A fitted model's guesses for real and hypothetical materials (not simulated directly)

Task: estimate the ML-r²SCAN result for Y<sub>4</sub>FeCoS<sub>8</sub> (F-43m, #216).
Answer: electron effective mass m* 2.9 m_0

Q: What does ML-r²SCAN with HSE06 band edges give for an arsenic dopant on a tellurium site (As<sub>Te</sub>) in marcasite-type OsTe<sub>2</sub> (remark: further charges may be stable)?
A: The (0/-1) defect level above the top of the valence band is 0.00 eV.

Task: estimate the ML-DD-RSH-CAM result for a native scandium interstitial (Sc<sub>i</sub>) in Al<sub>2</sub>Sc<sub>4</sub>O<sub>9</sub> (P2<sub>1</sub>/c, #14) (remark: further charges may be stable).
Answer: (+1/0) defect level above the top of the valence band 6.69 eV

Q: What does ML-r²SCAN give for amorphous Al<sub>2</sub>O<sub>3</sub> with a crystalline NiSn metal gate, with 7 O/nm² at the interface (remark: a learned potential made the glass)?
A: The unrelaxed work of adhesion is 2.08 J/m².

Q: What does ML-r²SCAN give for Co alloyed with N (T = 700 K)?
A: The Gibbs free energy of grain boundary segregation is -0.61 eV.

Q: What does ML-r²SCAN+rVV10 give for I4/mcm W5Si3(101) on R-3c Al2O3(01-12), fit 2 (remark: this method failed a lab check)?
A: The ideal work of separation (W<sub>sep</sub>) is 1.70 J/m².

Q: What does ML-r²SCAN give for Sr6Lu2USi3O18 (P-1)?
A: The static dielectric constant κ is 14.1.

Q: What does ML-r²SCAN+rVV10 give for TbHPo (P-6m2, #187)?
A: The rigidity modulus is 50 GPa.

Q: What does ML-r²SCAN give for amorphous Al<sub>2</sub>O<sub>3</sub> with an AgAl metal gate (remark: a learned potential made the glass; this method failed a lab check)?
A: The WF_eff is 3.75 eV.

Task: estimate the ML-r²SCAN+rVV10 result for BeSiSb2 (I-42d).
Answer: incompressibility 65 GPa

Q: What does ML-r²SCAN give for amorphous SiO<sub>2</sub> with a Be<sub>3</sub>V metal gate (remark: a learned potential made the glass; this method failed a lab check)?
A: The WF_eff is 3.89 eV.

Q: What does ML-r²SCAN+rVV10 with HSE06 band edges give for Cu<sub>3</sub>AsS<sub>4</sub>(010) on top of Rb<sub>2</sub>CaH<sub>4</sub>(001)?
A: The valence-band offset (Cu<sub>3</sub>AsS<sub>4</sub> minus Rb<sub>2</sub>CaH<sub>4</sub>) is 0.71 eV.

Q: What does an ML model of the study of adsorption in HSE06 (starting from r²SCAN's structures) give for a Ta<sub>2</sub>ScC<sub>3</sub>(100) slab (Immm, #71)?
A: The E<sub>ads</sub>(H) from HSE06 is -0.39 eV.

Task: estimate the ML-HSE06 result for In<sub>6</sub>Pa<sub>2</sub>Te<sub>5</sub>C<sub>2</sub> (P-6m2, #187).
Answer: estimated energy band gap 0.00 eV

Q: What does ML-HSE06 give for ScLaLi<sub>2</sub>Se<sub>4</sub> (P2/m, #10)?
A: The estimated energy band gap is 2.00 eV.

Task: estimate the ML-r²SCAN on a learned potential's paths result for boron vacancy (V<sub>B</sub>) diffusion in NiB (Pnma, #62) (path: the easiest).
Answer: migration energy barrier 0.90 eV

Q: What does ML-r²SCAN give for an AlPd<sub>2</sub>Sc(101) slab (I4/mmm, #139)?
A: The surface energy is 1.63 J/m².

Q: What does ML-r²SCAN give for Sn<sub>5</sub>Ga<sub>6</sub>Mg (Cmmm, #65)?
A: The plasma energy is 8.58 eV.

Task: estimate the ML-r²SCAN+rVV10 result for the Ta<sub>2</sub>Te<sub>6</sub>Br homobilayer (remark: this method failed a lab check).
Answer: work of adhesion (W<sub>ad</sub>) 0.325 J/m²

Task: estimate the ML-r²SCAN+rVV10 with HSE06 band edges result for Y(0001) on SnO(001) (litharge structure).
Answer: n-SBH -0.31 eV

Q: What does ML-r²SCAN give for the (001) surface of VFe2Pt6 (I4/m)?
A: The work function Φ is 4.96 eV.

Task: estimate the ML-r²SCAN+rVV10 with HSE06 band edges result for interstitial F in AgMgGaSe3 (Cm) (in the growth that favours it most) (remark: further charges may be stable).
Answer: defect formation energy E^f for a mid-gap Fermi level 0.94 eV

Task: estimate the ML-r²SCAN result for a neutral oxygen-site vacancy (V<sub>O</sub>) in Sn<sub>2</sub>Cs<sub>2</sub>O<sub>3</sub> (R-3m, #166) (O-rich limit).
Answer: energy of formation 4.53 eV

Q: What does ML-HSE06 give for IrGeAs (P2<sub>1</sub>/c, #14)?
A: The estimated energy band gap is 0.36 eV.

Task: estimate the ML-r²SCAN+rVV10 result for the InSe bilayer (space group No. 194) (remark: this method failed a lab check).
Answer: work of adhesion (W<sub>ad</sub>) 0.240 J/m²

Task: estimate the ML-r²SCAN result for glassy aluminum silicon yttrium oxide (Al<sub>0.61</sub>Si<sub>0.34</sub>Y<sub>0.05</sub>O<sub>1.67</sub>) (remark: a learned potential made the glass).
Answer: ΔE<sub>form</sub> -3.08 eV/atom

Task: estimate the ML-r²SCAN result for NbVB2 (I-42m).
Answer: resistivity ρ at 300 K 15.0 uOhm cm

Task: estimate the ML-r²SCAN result for Y2TaGa (F-43m).
Answer: estimated energy band gap 0.00 eV

Q: What does ML-r²SCAN+rVV10 give for glassy Zr<sub>39.5</sub>O<sub>23.6</sub>N<sub>36.9</sub> (remark: a learned potential made the glass)?
A: The Young's modulus (Y) is 152 GPa.

Task: estimate the ML-r²SCAN result for monoclinic WZnO<sub>4</sub>.
Answer: average linear thermal expansion coefficient at room temperature 8.4 ×10⁻⁶ K⁻¹

Task: estimate the ML-r²SCAN+rVV10 result for 1L ZrSe<sub>2</sub>/Nb(110).
Answer: rigid work of separation 2.16 J/m²

Task: estimate the ML model of a dielectric-dependent hybrid with spin–orbit coupling result for the La<sub>x</sub>Y<sub>1−x</sub>ScO<sub>3</sub> (x = 0.5)/PbHf<sub>x</sub>Ti<sub>1−x</sub>O<sub>3</sub> (x = 0.5) heterojunction on BaSn<sub>0.25</sub>Ti<sub>0.75</sub>O<sub>3</sub>(001) (remark: this method failed a lab check).
Answer: conduction-band offset (PbHf<sub>0.5</sub>Ti<sub>0.5</sub>O<sub>3</sub> minus La<sub>0.5</sub>Y<sub>0.5</sub>ScO<sub>3</sub>) -2.07 eV